Estimates, from a fitted model

Table. ML-estimated volume per atom [Å³].
ErAl3Gd5BrO13: 13.79
Mn0.2Ir0.8HO2: 9.28
Cd0.45Mn0.55Te: 32.0
Ba3CoPtO6: 15.33